Estimates from a network trained on simulations (not calculations).

Task: estimate the ML-r²SCAN result for Ti2Zr3Ni2 (C2/m).
Answer: Drude plasma frequency 2.42 eV

Task: estimate the ML-r²SCAN result for tetragonal GaFe10Co25Pt7 (#87).
Answer: Drude plasma frequency 4.79 eV

Task: estimate the ML-r²SCAN result for tetragonal ZrCo4Sn6 (#121).
Answer: Drude plasma frequency 2.67 eV

Q: What does ML-r²SCAN give for monoclinic VNi4Ga (#12)?
A: The Drude plasma frequency is 3.37 eV.

Task: estimate the ML-r²SCAN result for orthorhombic W2FeMnB4 (#25).
Answer: Drude plasma frequency 3.82 eV

Task: estimate the ML-r²SCAN result for rhombohedral CaCu5Si2SnAu2 (#160).
Answer: Drude plasma frequency 5.21 eV

Task: estimate the ML-r²SCAN result for rhombohedral Hf8Zr7Ti2Zn2Pd (#166).
Answer: Drude plasma frequency 2.39 eV

Task: estimate the ML-r²SCAN result for Y3Ni4Mn4 (Immm).
Answer: Drude plasma frequency 2.36 eV